Machine-learning estimates, not calculations

Compound  Space group  Case  Functional  Remark  Result
wurtzite gallium nitride  -  interstitial vanadium atom paired with an arsenic dopant on a gallium site  ML-HSE06  -  binding energy (positive if they attract) (As_Ga(+2) + vanadium_i(+1) → As_Ga–vanadium_i(+3)) -0.52 eV
ordered Hf0.5Zr0.5O2  Pc  interstitial fluorine atom paired with a vacancy on the hafnium sublattice, ordered alloy phase  ML-estimated HSE06  shallow levels aren't counted  transition level above valence band (-3/-5) 2.51 eV
LiTaO3  R3c  Si migration by the vacancy mechanism, rhombohedral, on O's site, paired with a vacancy of O, charge 0  surrogate r2SCAN  -  migration barrier 2.73 eV
4H-silicon carbide  -  interstitial nitrogen atom paired with a scandium dopant on a silicon site  ML-estimated HSE06  shallow levels aren't counted  transition level above valence band (+1/0) 0.62 eV
zincblende Si0.5Ge0.5  F-43m  interstitial carbon atom paired with a scandium dopant on a silicon site, ordered alloy phase  surrogate HSE06  -  binding energy (positive if they attract) (Fermi level at the valence band's top) 0.85 eV
silicon-I  -  sulfur substitutional paired with a palladium substitutional  surrogate HSE06  shallow levels aren't counted  transition level below conduction band (+2/+1) 0.9 eV
germanium-I  -  interstitial nitrogen atom paired with an indium substitutional  ML-HSE06  -  binding energy (positive if they attract) (In_Ge(-1) + N_i(0) → In_Ge–N_i(-1)) 0.36 eV
theta-alumina  -  interstitial hydrogen atom paired with a silver dopant on an aluminum site  ML-predicted HSE06  shallow levels aren't counted  transition level above valence band (0/-1) 1.68 eV
InGaZnO4 (IGZO)  P2/m  phosphorus dopant on a gallium site paired with a fluorine dopant on an oxygen site, ordered alloy phase  ML-predicted HSE06  -  binding energy (positive if they attract) (F_O(+1) + P_Ga(+2) → F_O–P_Ga(+3)) -0.72 eV
HfSiO4 (hafnium silicate)  I4_1/amd  lutetium dopant on a silicon site paired with a boron dopant on a hafnium site  estimated HSE06  shallow levels aren't counted  transition level below conduction band (-2/-3) 0.49 eV
Ti (titanium)  P6_3/mmc  vacancy-mediated strontium diffusion on the titanium sublattice, hcp  estimated r2SCAN  -  migration barrier 1.06 eV
Au (gold)  Fm-3m  vacancy-mediated tantalum diffusion on the gold sublattice, fcc  estimated r2SCAN  -  migration barrier 0.59 eV
c-boron nitride  -  chlorine dopant on a nitrogen site paired with an aluminum dopant on a boron site  estimated HSE06  shallow levels aren't counted  transition level above valence band (+2/+1) 4.7 eV
2H-MoS2  P63/mmc  Fe on Mo's site next to Sc on Mo's site  ML-estimated HSE06  -  binding energy (positive if they attract) (Fe_Mo(0) + Sc_Mo(-1) → Fe_Mo–Sc_Mo(-1)) -0.02 eV
monoclinic zirconia  P2_1/c  tungsten dopant on a zirconium site paired with a chlorine dopant on an oxygen site  ML-HSE06  shallow levels aren't counted  transition level below conduction band (0/-1) 0.47 eV
alpha-quartz germanium dioxide  -  nickel dopant on a germanium site paired with an aluminum dopant on a germanium site  ML-estimated HSE06  -  binding energy (positive if they attract) (Al_Ge(+1) + Ni_Ge(+1) → Al_Ge–Ni_Ge(+2)) 0.62 eV
AlN  P63mc  S migration by the interstitial mechanism, wurtzite, charge +2  ML-r2SCAN  -  migration barrier 1.61 eV
TaN (tantalum nitride)  P-6m2  vacancy-mediated platinum diffusion on the nitrogen sublattice, WC-type  ML-predicted r2SCAN  -  migration barrier 4.92 eV
bixbyite In2O3  Ia-3  Lu on In's site next to S on O's site  surrogate HSE06  shallow levels aren't counted  transition level above valence band (+6/+4) 0.67 eV
TiC (titanium carbide)  Fm-3m  vacancy-mediated gallium diffusion on the titanium sublattice, rock-salt  ML-predicted r2SCAN  -  migration barrier 5.17 eV
cubic scandium oxide  -  zinc dopant on a scandium site paired with an arsenic dopant on a scandium site  ML-HSE06  -  binding energy (positive if they attract) (between neutral defects) 2.16 eV
baddeleyite-type hafnium oxide  -  tellurium dopant on an oxygen site paired with an iodine dopant on an oxygen site  estimated HSE06  -  binding energy (positive if they attract) (I_O(-1) + Te_O(-2) → I_O–Te_O(-3)) 0.93 eV
Y2O3  Ia-3  Mn migration by the interstitial mechanism, bixbyite, charge +1  ML-predicted r2SCAN  -  migration barrier 0.78 eV
α-beryllium oxide  -  interstitial carbon atom paired with a strontium dopant on a beryllium site  estimated HSE06  -  binding energy (positive if they attract) (Sr_Be(0) + C_i(+4) → Sr_Be–C_i(+4)) 0.82 eV